These calculated values have been blurred a little, so none is exact

monoclinic HfO2, Zr at a Hf site paired with a V_O vacancy | approximate HSE06 | binding energy with the Fermi level at the conduction band's bottom: 0.03 eV